Estimates, from a fitted model

Columns: ML-estimated formation energy [eV per atom]; ML-estimated melting temperature T_m [K]; ML-estimated volume per atom [Å³]; ML-estimated modulus of rigidity [gigapascals]
Ni6BMo, -0.18 1594 10.63 97
AsO, -1.04 645 17.43 11.2
ClO, -0.15 157 21.2 4.23
F2LiNa, -3.10 1095 10.38 35.9
Cs2KPrCl6, -2.48 1105 35.9 8.4
Na0.1Ti0.9H1.5, -0.46 1274 8.47 44.3
KHg0.91F0.09, -0.43 582 36.1 4.95
Rb2PdS2, -1.06 1113 26.4 17.4
Tb2Si9B2, -0.28 1354 16.02 59
Ba3Br5, -2.61 1151 34.9 12.4
Sr6ErP5, -1.32 1859 28.2 28.4
Cs4CaI6, -1.82 917 49.6 5.9
V4Pb3O13, -2.05 1121 14.02 27.7
CdTeO4, -1.27 1353 12.72 43.8
CsHoO2, -3.00 2030 18.36 46.1
Y25RhO39, -3.84 2588 14.59 67
LuPt3Al7, -0.86 1746 16.19 70
IrPt3, 0.06 1984 14.75 89
NiMnFe (Fm-3m, cubic), -0.11 1488 12.58 58
Na3SmH6, -0.40 917 12.89 23.9
Zn2C, 0.15 1444 11.80 87
Cs2LuSBr3, -2.12 1120 36.3 10.0
LaAl0.32Ni4.68, -0.29 1577 14.51 59
Au0.8Gd0.2Sn3, -0.23 743 24.5 19.0
ClF5 (C2/c, monoclinic), -0.71 167 14.91 5.2
MgAl2Cr, -0.12 1336 15.76 60
LiBrO3, -0.74 567 13.27 19.4
KBrO2F2, -1.14 485 17.35 8.9
IrC, 0.21 1905 10.64 137
Na2Ga2TeSe3, -0.93 1019 26.1 11.9
IrF4, -1.48 594 12.98 16.1
La3Ta6V3Sn7, -0.37 1789 21.6 58